Within ML-DFT (r2SCAN), YCu6Si2 in No. 123 is found to have a plasma frequency of 5.7 eV.

La3Pd3Mg in No. 63 was studied in ML-DFT (r2SCAN), where its plasma frequency equals 2.7 eV.